amorphous Co59Sr41 oxide was studied in ML-r2SCAN+rVV10 (remark: a learned potential made the glass), where its elastic modulus (E) equals 61 GPa. Within ML-r2SCAN+rVV10, amorphous W60Hf40 oxynitride with 11% N (remark: a learned potential made the glass) is found to have an elastic modulus (E) of 71 GPa.